| Crystal | Space group | Case | Theory | Remark | Result |
|---|---|---|---|---|---|
| AuRh5Bi | P4/mmm, #123 | - | ML-r2SCAN | - | bulk modulus 175 GPa |
| NdFe8SiNiN2 | Fmmm, #69 | single Ni ↔ Nd site swap, charge: 0 | ML-r2SCAN | - | antisite pair formation energy (nearby sites) 3.8 eV |
| Ba6Y2Ni4Sn9Ge3 | Fmmm | - | ML-r2SCAN | - | bulk modulus 51 GPa |
| Hf5Si3 on Cd2SeTe(001) | - | - | ML-r2SCAN | - | interface energy E_int 0.1 J/m2 |
| N2H9InP2O8 | Fdd2 | (100) surface | ML-RPBE | - | ΔE_ads(OH) at the RPBE level 1.3 eV |
| amorphous SiO2/HfO2 with a mixed-oxide dipole layer (75% Nd, 25% Dy) | - | - | ML-r2SCAN | a learned potential made the glass; this method failed a lab check; the HfO2 is largely crystalline | threshold voltage shift -0.54 V |
| YZn3 | I4/mmm | - | ML-PBEsol | - | room-temperature resistivity 24 uOhm cm |
| Fm-3m Li2Te(110) on P63/mmc MoTe2(0001), fit 2 | - | - | ML-r2SCAN+rVV10 with HSE06 band edges | - | valence-band edge of the film above that of the substrate -0.2 eV |
| SrSi2O5 | Cmce | neutral Si vacancy, Si-rich | ML-r2SCAN | - | defect formation enthalpy ΔHf 12.0 eV |
| zirconium disilicide (010) [Cmcm] on a bismuth disulfide (10-1) [C2/m] substrate | - | - | ML-r2SCAN+rVV10 with HSE06 band edges | this method failed a lab check | n-SBH 0.5 eV |
| Ga16CON14 | P-4m2 | (100) surface | ML-r2SCAN | - | valence band maximum below the vacuum level 5.5 eV |
| Sr2GdOsO6 | C2/m, #12 | (31-2) surface plane | ML-r2SCAN | - | valence band maximum below the vacuum level 4.4 eV |